# Machine-learning estimates for materials that may not exist (not calculations)

ML-r2SCAN+rVV10 with HSE06 band edges run on Xe(100) [Fm-3m]/PrAlO3(11-20) [R-3c] interface (remark: 4f levels left out) finished: valence-band offset (Xe minus PrAlO3) = -0.66 eV
ML-r2SCAN+rVV10 with HSE06 band edges run on AgBr(100) [Fm-3m]/BaS(100) [Fm-3m] interface finished: valence-band offset (AgBr minus BaS) = 0.60 eV
ML-r2SCAN+rVV10 with HSE06 band edges run on GeTe(11-20) [R3m]/Cs2GeF6(110) [Fm-3m] interface finished: valence-band offset (GeTe minus Cs2GeF6) = 5.74 eV
ML-r2SCAN+rVV10 with HSE06 band edges run on LiBr(100) [Fm-3m]/WO3(001) [P4/nmm] interface finished: valence-band offset (LiBr minus WO3) = 1.48 eV
ML-r2SCAN+rVV10 with HSE06 band edges run on Pnnm FeAs2(010) on R-3c Al2O3(01-12) finished: valence-band offset (FeAs2 minus Al2O3) = 2.78 eV
ML-r2SCAN+rVV10 with HSE06 band edges run on BaF2(111) [Fm-3m]/MnF2(100) [P4_2/mnm] interface finished: valence-band offset (BaF2 minus MnF2) = -2.99 eV
ML-r2SCAN+rVV10 with HSE06 band edges run on Pnma Cs2S(001) on P42/mnm TiO2(101), fit 2 finished: valence-band offset (Cs2S minus TiO2) = 1.86 eV
ML-r2SCAN+rVV10 with HSE06 band edges run on LaN(100) [Fm-3m]/RbO(001) [Immm] interface finished: valence-band offset (LaN minus RbO) = -0.10 eV
ML-r2SCAN+rVV10 with HSE06 band edges run on PtAs2(110) [Pa-3]/SrTiO3(100) [Pm-3m] interface finished: valence-band offset (PtAs2 minus SrTiO3) = 2.24 eV
ML-r2SCAN+rVV10 with HSE06 band edges run on R-3 ZnPtF6(01-12) on Pnma SnSe(100) finished: valence-band offset (ZnPtF6 minus SnSe) = -3.62 eV
ML-r2SCAN+rVV10 with HSE06 band edges run on MoS2(0001) [R3m]/InI(111) [Cmcm] interface finished: valence-band offset (MoS2 minus InI) = -0.81 eV
ML-r2SCAN+rVV10 with HSE06 band edges run on Pnma BaCl2(100) on Fm-3m Mg2Sn(110), fit 2 finished: valence-band offset (BaCl2 minus Mg2Sn) = -5.01 eV